Learned estimates of DFT results for possibly hypothetical materials (not calculations).

| formula | symmetry | method | predicted bandgap [eV] |
|---|---|---|---|
| HfZrTiIr | Imm2 | ML-r²SCAN | 0.0 |
| V6Al2Mg19O28 | #146 | ML-r2SCAN+U | 2.3 |
| S12H14ZnF2N2O8 | #12 | ML-r2SCAN+rVV10 | 2.9 |
| Zr3Ti8N10 | P321 | ML-r²SCAN | 0.0 |
| Zr3Sr6S3O10 | #6 | ML-r2SCAN+rVV10 | 2.3 |
| SrBa2TeS6 | #38 | ML-GGA-PBEsol | 0.9 |
| Li3Zn2Tl4 | P-3m1 | ML-r²SCAN | 0.0 |
| Ge5C2F2 | Cmcm | ML-r2SCAN+rVV10 | 0.0 |